{"compound": "cubic strontium oxide (100)/monoclinic Ba3As14(001) heterojunction", "method": "ML-r2SCAN+rVV10 with HSE06 band edges", "valence band discontinuity ΔEv (positive if higher in SrO) [eV]": -0.3}
{"compound": "PbZnF6", "space_group": "R-3, no. 148", "method": "ML-r2SCAN meta-GGA", "remark": "without LO-TO splitting", "highest optical phonon frequency at Γ [cm⁻¹]": 541}
{"compound": "BaMnSe2(011) slab", "space_group": "Pnma, no. 62", "method": "ML-r2SCAN+rVV10", "surface energy γ [J/m2]": 0.6}
{"compound": "InNi8As3Ru2", "space_group": "P-1", "method": "ML-HSE06 hybrid DFT", "estimated electronic band gap [eV]": 0.0}
{"compound": "LaZnO2", "space_group": "P4/nmm", "method": "ML-r2SCAN+U", "estimated electronic band gap [eV]": 0.0}
{"compound": "C11H15BINO4(101) slab", "space_group": "P2_1, no. 4", "system": "from the bulk band edges", "method": "ML-HSE06 hybrid DFT", "IP [eV]": 6.5}
{"compound": "CuHAsO4·H2O", "space_group": "P-1, no. 2", "method": "ML-r2SCAN+U and HSE06", "high-frequency relative permittivity": 2.9}
{"compound": "barium fluoride (111) (fluorite type) covered by scandium trialuminide (111)", "method": "ML-r2SCAN+rVV10 with HSE06 band edges", "electron injection barrier [eV]": 2.5}
{"compound": "Ge-O-N glass (N/(N+O) = 0.37)", "method": "ML-HSE06 hybrid DFT", "remark": "a learned potential made the glass", "estimated bandgap energy with band tails included [eV]": 3.3}
{"compound": "Cs2Ca5Th3As4Se6", "space_group": "R-3m, no. 166", "method": "ML-r2SCAN meta-GGA", "formation energy per atom [eV atom⁻¹]": -1.9}
{"compound": "Ca3Cu2Zn2As4", "space_group": "P-3m1, no. 164", "system": "point defect Fe_Ca", "method": "ML-HSE06 hybrid DFT", "remark": "further charges may be stable", "(−/0) acceptor level above the valence band [eV]": 0.4}
{"compound": "Sr2NiCuSb2", "space_group": "I4mm", "method": "ML-r2SCAN+rVV10", "formation energy per atom [eV atom⁻¹]": -0.7}
{"compound": "GeMo2O8(001) slab", "space_group": "P2/c, no. 13", "system": "from the bulk band edges", "method": "ML-r2SCAN+U", "IP [eV]": 8.9}
{"compound": "Si0.62Mg0.23Al0.15Ox glass", "method": "ML-r2SCAN+rVV10", "remark": "a learned potential made the glass", "mass density [g/cm³]": 2.6}
{"compound": "Sr2Sn2GdCu3O8", "space_group": "P4/mmm", "method": "ML-r2SCAN meta-GGA", "hole effective mass mh* [m_e]": 0.7}
{"compound": "AuCaInGa", "space_group": "P4mm, no. 99", "method": "ML-r2SCAN meta-GGA", "incompressibility [GPa]": 61}
{"compound": "Ni2Al2H(102) slab", "space_group": "P4/mmm, no. 123", "method": "ML-r2SCAN meta-GGA", "meta-GGA (r2SCAN) adsorption energy for *F [eV]": -1.5}
{"compound": "bismuth aluminum oxide glass (Al/(Bi+Al) = 0.49)", "method": "ML-r2SCAN+rVV10", "remark": "a learned potential made the glass", "formation energy per atom [eV atom⁻¹]": -2.2}
{"compound": "Rh3AlH", "space_group": "Pm-3m, no. 221", "method": "ML-r2SCAN, quasi-harmonic to first order", "r2SCAN-calculated average linear thermal expansivity at T = 300 K [ppm/°C]": 9}
{"compound": "orthorhombic Cu3Sn(100) deposited on cubic gallium phosphide (110)", "method": "ML-r2SCAN+rVV10", "remark": "this method failed a lab check", "ideal work of separation (W_sep) [J/m2]": 1.2}
{"compound": "antifluorite magnesium silicide (110)/orthorhombic barium germanate (001) heterojunction", "method": "ML-r2SCAN+rVV10 with HSE06 band edges", "valence band discontinuity ΔEv (positive if higher in Mg2Si) [eV]": 4.8}
{"compound": "RaGe2P2", "space_group": "P4_2mc, no. 105", "method": "ML-r2SCAN meta-GGA", "r2SCAN-BTE orientationally averaged lattice thermal conductivity at 300 K in the isotopically pure limit [W/(m K)]": 2.2}
{"compound": "CaLaCuO2(BO3)", "space_group": "P4bm, no. 100", "system": "(111) surface plane, from the bulk band edges", "method": "ML-r2SCAN meta-GGA", "IP [eV]": 4.9}
{"compound": "WRb2Se4 bilayer", "method": "ML-r2SCAN+rVV10", "remark": "this method failed a lab check", "work of adhesion (Wad) [J/m2]": 0.25}